Calculated results with some random noise added

formula & system & method & remark & transition level ε(-2/-4) measured from the VBM [eV] \\
\hline
ferroelectric orthorhombic HfO$_{2}$ & complex formed by a vacancy on the Hf sublattice and a Ti-for-Hf substitution & approximate HSE & Ti_Hf–v_Hf(-4) may not be converged; Ti_Hf–v_Hf can rearrange into a lower defect & 1.83 \\